Machine-learning estimates, not calculations

According to ML-r²SCAN+rVV10, a SrTl(100)/Co₂Al₉(001) stack has a work per unit area to separate the interface into two free surfaces of 1.87 J m-2.